triclinic C4H10N3O5P [P-1], B(i)
functional: an ML model of the study of a defect (r²SCAN+rVV10, against HSE06's band edges)
remark: further charges may be stable
mid-gap defect formation energy in the most favourable chemical-potential limit: 4.4 eV